Values estimated by a neural network for materials that may not exist (not calculations):

compound & symmetry & case & method & remark & ionization potential (IP) [eV] \\
\hline
Nd$_{2}$Ca$_{7}$O$_{10}$(103) surface & No. 2 & - & ML-DFT (r2SCAN) & 4f levels left out & 4.2 \\
NiTiO3 & R-3 & (0001) surface & ML-DFT (r2SCAN) & - & 5.5 \\
AlLiGe$_{3}$C$_{4}$(010) surface & No. 31 & - & ML-DFT (r2SCAN) & - & 3.6 \\
Ca$_{2}$BN$_{2}$Br(100) surface & No. 62 & - & ML-DFT (r2SCAN) & - & 4.8 \\